Estimates, from a fitted model

# ML-estimated high-frequency dielectric constant; ML-estimated bandgap [electronvolts]
BeCaBaP₂ | 8.0 1.4
SiCuTe₃ | 11.5 0.8
Pb₃TaNaO₆ | 5.3 3.0
CsLaPd3S8 | 7.8 1.4
K₁.₉₂Cs₀.₀₈O | 2.88 2.7
TbGe₂F₇ | 2.67 5.2
Mn₂Rb₇F₁₅ | 2.16 3.1
CuMgO2 | 5.7 1.7
Cu2ZnSnS0.7Se3.3 | 8.7 1.1
RbBaF3 | 2.03 9.9
GdSbO₄ | 3.96 4.3
Be₃Ca₃P₄O₁₆ | 2.70 7.9
Ca₈EuAl₆O₁₂ | 5.4 1.9
ZnRb₂S₂ (No. 72) | 3.53 4.0
ScTbS₃ | 7.1 2.0
La8V2Cr3Co3O26 | 5.3 1.3
GeC (germanium carbide) | 7.3 2.6
Co₁₂Mg₂Sr₂Se₂₂ | 13.6 0.47
AuGaO₂ | 6.9 1.7
Ga₂Tm₂BaO₇ | 3.74 4.7
CeZn₀.₈₅Ru₀.₁₅PO | 8.7 1.1
Ag1.78S0.02Se0.98 | 10.6 0.41
Y₃CeCs₃F₁₅ | 2.09 5.4
Sm₃O₄ | 4.37 4.7